## Sr3CaO4 (Imm2)
ML-r2SCAN results
hole mass: 1.56 m_e